Output of a DFT surrogate for real and hypothetical materials (not first-principles results)

ML-r²SCAN predicts that Ag₂HfTe₂Fe (C2/m, monoclinic) has a reflectance at a wavelength of 450 nm of 42 %.

ML-r²SCAN gives Sr₂RuCoN (P4/mmm, tetragonal) a formation energy per atom including spin-orbit coupling of -0.2 eV per atom.

ML-r²SCAN predicts that Mg₂PtZn (P6₃/mmc, hexagonal) has a volume-specific absorption cross-section σ_abs/V of a small sphere in H₂O (400–700 nm) of 23 μm²/μm³.

ML-r2SCAN+rVV10 predicts that the Hf(0001)/ZrN(110) (rock salt type) interface (remark: this method failed a lab check) has a work of adhesion W_ad (at most 2γ_metal) of 3.8 J m⁻².